Machine-learning estimates, not calculations

According to ML-r2SCAN, diffusion of Si-site Mg via Si vacancies in 4H-carborundum (#186) (2- charge state) has a migration barrier of 3.62 eV. At the ML-HSE06 level, As on N's site next to interstitial Na in wurtzite AlN (P63mc) shows an E$_{bind}$ (> 0 is attractive) for As$_\text{N}^{0}$ + Na$_\text{i}^{1+}$ ⇌ (As$_\text{N}$-Na$_\text{i}$)$^{1+}$ of 0.22 eV.